Machine-learning estimates, not calculations

4H-SiC, Cl_i-F_i complex by ML-estimated HSE06 -> binding energy at E_F = mid-gap 1.23 eV
wurtzite AlN, complex of C at an interstitial site and interstitial N at nearest-neighbour separation by ML-HSE06 (remark: shallow levels aren't counted) -> ε(+1/0) referenced to the valence band edge 3.18 eV